formula; symmetry; system; theory; remark; result
Ho2NiFe4O10; #14; -; ML-r²SCAN+U; -; hole mass 2.5 m_e
Mg2GeO4; #91; (110) surface; ML-r²SCAN+rVV10; -; ionization potential 6.2 eV
β-Al0.25In0.5Ga1.25O3/β-Al1.5Ga0.5O3 on β-Ga2O3(−201); -; -; an ML model of a dielectric-dependent hybrid + spin-orbit coupling; this method failed a lab check; hole barrier from the first layer into the second 0.7 eV
Al host with Ta solute at T = 450 K; -; -; ML-DFT-r2SCAN; -; free energy of segregation to grain boundaries -0.3 eV
Ba5La2N3; #12; (112) surface; ML-DFT-r2SCAN; -; work function 2.3 eV
Y2Zr3SnTe13; #166; V_{Te} migration, path: the easiest; ML-r²SCAN on a learned potential's paths; -; migration barrier 0.9 eV
CaNb2O6; #162; oxygen-site vacancy; ML-DD-RSH-CAM; further charges may be stable; transition level above valence band (0/-1) 5.4 eV
In3Se4; #227; (311) surface; ML-DFT-r2SCAN; -; work function 4.5 eV
Li2ZnSiS4; #121; antisite lithium on the sulfur sublattice; ML-DD-RSH-CAM; further charges may be stable; transition level above valence band (+1/0) 3.6 eV
In2O3–La2O3 glass (56 mol% In2O3, 44 mol% La2O3); -; -; ML-r²SCAN+rVV10; a learned potential made the glass; density 6.5 g/cm³
amorphous Sr39Al34Zr24La3 oxide; -; -; ML-r²SCAN+rVV10; a learned potential made the glass; formation energy -3.4 eV/atom
Hf5Ga3; #140; V_{Hf} migration, path: the easiest; ML-r²SCAN on a learned potential's paths; -; migration barrier 0.9 eV
Ca3Pd8In; #160; -; ML-DFT-r2SCAN; -; shear modulus 37 GPa
amorphous Zr43Hf30Ta27 oxide; -; -; ML-r²SCAN+rVV10; a learned potential made the glass; formation energy -3.5 eV/atom
(Ba,La)Ox-inserted amorphous SiO2/HfO2 (inserted cations: 75% Ba, 25% La); -; -; ML-DFT-r2SCAN; "a learned potential made the glass; this method failed a lab check; the HfO2 is largely crystalline"; threshold shift -1.21 V
Ti3Ni/a-SiO2 stack; -; -; ML-DFT-r2SCAN; "a learned potential made the glass; this method failed a lab check"; effective work function 3.7 eV
MnRu4Ga3; #229; (211) surface; ML-DFT-r2SCAN; -; work function 4.5 eV
TaFeCo4; #156; -; ML-DFT-r2SCAN; -; bulk modulus 209 GPa
MgTb3B8; #191; -; ML-DFT-r2SCAN; -; bulk modulus 155 GPa
HfIr3(100) [Pm-3m]/MgO(100) [Fm-3m] junction, fit 2; -; -; ML-r²SCAN+rVV10; this method failed a lab check; work of separation 1.2 J/m²
fcc Cu; -; dilute Bi solute; ML-DFT-r2SCAN; -; heat of solution from its element 1.9 eV
In0.9375Ga0.0625As–GaAs heterointerface, pseudomorphic on InP(110); -; -; ML-HSE06 + spin-orbit coupling; this method failed a lab check; electron barrier from the first layer into the second 0.1 eV
Rh(111)/WO2(111) stack; -; -; ML-r²SCAN+rVV10; this method failed a lab check; work of separation 2.3 J/m²
PbIn2O5; #63; (100) surface; ML-r²SCAN+rVV10; -; surface energy 1.0 J/m²